Estimated by a model fitted to DFT

Formula	Space group	Case	Method	Migration barrier [eV]
SiC	P63mc	Mg migration by the interstitial mechanism, 4H, charge +2	ML-estimated r2SCAN	2.39
anatase titanium(IV) oxide	I4_1/amd	As_i migration, q = +3	estimated r2SCAN	1.45